Surrogate-model predictions

{"formula": "cubic iridium(110)/tetragonal copper tungsten sulfide (001) stack", "xc": "ML-estimated r2SCAN+rVV10", "remark": "this method failed a lab check: work of separation", "work per unit area to separate the interface into two free surfaces [J/m^2]": 1.97}
{"formula": "Im-3m Fe(111) on Fm-3m NdSe(100)", "xc": "ML-estimated r2SCAN+rVV10", "work per unit area to separate the interface into two free surfaces [J/m^2]": 2.17}
{"formula": "Pm-3m VTc(100) on Cmcm ZrSi(111)", "xc": "ML-estimated r2SCAN+rVV10", "work per unit area to separate the interface into two free surfaces [J/m^2]": 4.27}
{"formula": "β-Mo2N(001)/hexagonal vanadium diboride (10-12) stack", "xc": "ML-estimated r2SCAN+rVV10", "work per unit area to separate the interface into two free surfaces [J/m^2]": 4.85}
{"formula": "tetragonal Ti4O5(101)/cubic sodium chloride (110) stack", "xc": "ML-estimated r2SCAN+rVV10", "remark": "this method failed a lab check: work of separation", "work per unit area to separate the interface into two free surfaces [J/m^2]": 0.87}
{"formula": "orthorhombic strontium stannate (101)/tetragonal thorium oxysulfide (001) stack", "xc": "ML-estimated r2SCAN+rVV10", "work per unit area to separate the interface into two free surfaces [J/m^2]": 1}
{"formula": "tantalum(110) on top of diniobium carbide (0001) (anti-CdI2 type)", "xc": "ML-estimated r2SCAN+rVV10", "remark": "this method has passed no lab check, and failed one on pairs that react", "reversible work per unit area to separate the interface into two free surfaces [J/m^2]": 5.44}
{"formula": "hexagonal zirconium diboride (0001)/tetragonal Hf3Si2(110) stack", "xc": "ML-estimated r2SCAN+rVV10", "work per unit area to separate the interface into two free surfaces [J/m^2]": 6.57}
{"formula": "Pnma MoGe2(001) on I-42d ZnSnP2(110)", "xc": "ML-estimated r2SCAN+rVV10", "remark": "this method failed a lab check: work of separation", "work per unit area to separate the interface into two free surfaces [J/m^2]": 2.15}
{"formula": "hexagonal nickel nitride (10-11)/hexagonal barium nickelate (10-10) stack", "xc": "ML-estimated r2SCAN+rVV10", "remark": "this method failed a lab check: work of separation", "work per unit area to separate the interface into two free surfaces [J/m^2]": 1.62}
{"formula": "413 MAX phase AlTi4N3(0001)/tetragonal copper aluminum disulfide (101) stack", "xc": "ML-estimated r2SCAN+rVV10", "remark": "this method failed a lab check: work of separation", "work per unit area to separate the interface into two free surfaces [J/m^2]": 2.63}
{"formula": "hexagonal magnesium diboride (10-10)/rhombohedral Ti8C5(0001) stack", "xc": "ML-estimated r2SCAN+rVV10", "work per unit area to separate the interface into two free surfaces [J/m^2]": 5.47}
{"formula": "AgMg(110) on top of tungsten dioxide (100) (tugarinovite type)", "xc": "ML-estimated r2SCAN+rVV10", "remark": "this method has passed no lab check, and failed one on pairs that react", "reversible work per unit area to separate the interface into two free surfaces [J/m^2]": 1.63}
{"formula": "Fm-3m TbAs(100) on Pm-3m NbO(100)", "xc": "ML-estimated r2SCAN+rVV10", "work per unit area to separate the interface into two free surfaces [J/m^2]": 2.7}
{"formula": "cubic LaPb3(111)/hcp erbium(0001) stack", "xc": "ML-estimated r2SCAN+rVV10", "work per unit area to separate the interface into two free surfaces [J/m^2]": 2.11}
{"formula": "hexagonal niobium disilicide (0001)/hexagonal molybdenum mononitride (10-10) stack", "xc": "ML-estimated r2SCAN+rVV10", "work per unit area to separate the interface into two free surfaces [J/m^2]": 3.29}
{"formula": "Fm-3m PtSn2(111) on I4/mmm Th2N2Te(103)", "xc": "ML-estimated r2SCAN+rVV10", "remark": "this method failed a lab check: work of separation", "work per unit area to separate the interface into two free surfaces [J/m^2]": 0.88}
{"formula": "platinum(111) on top of lanthanum oxyorthosilicate (−101) (X1 oxyorthosilicate type)", "xc": "ML-estimated r2SCAN+rVV10", "remark": "this method failed a lab check: a work of adhesion's change between two substrates", "reversible work per unit area to separate the interface into two free surfaces [J/m^2]": 1.17}
{"formula": "cubic barium zirconate (110)/trigonal silica(01-11) stack", "xc": "ML-estimated r2SCAN+rVV10", "work per unit area to separate the interface into two free surfaces [J/m^2]": 2.45}
{"formula": "rhombohedral arsenic(0001)/cubic lanthanum hexaboride (111) stack", "xc": "ML-estimated r2SCAN+rVV10", "work per unit area to separate the interface into two free surfaces [J/m^2]": 0.62}
{"formula": "hexagonal molybdenum disulfide (0001)/trigonal GST(0001) stack", "xc": "ML-estimated r2SCAN+rVV10", "work per unit area to separate the interface into two free surfaces [J/m^2]": 0.28}
{"formula": "cubic HfW2(110)/monoclinic strontium pyroborate (001) stack", "xc": "ML-estimated r2SCAN+rVV10", "remark": "this method failed a lab check: work of separation", "work per unit area to separate the interface into two free surfaces [J/m^2]": 1.82}
{"formula": "Pm-3m HoRh(110) on P-3m1 SrMg2Bi2(10-11)", "xc": "ML-estimated r2SCAN+rVV10", "remark": "this method failed a lab check: work of separation", "work per unit area to separate the interface into two free surfaces [J/m^2]": 1.29}
{"formula": "cubic V3Sb(100)/C15 YRh2(100) stack", "xc": "ML-estimated r2SCAN+rVV10", "work per unit area to separate the interface into two free surfaces [J/m^2]": 4.02}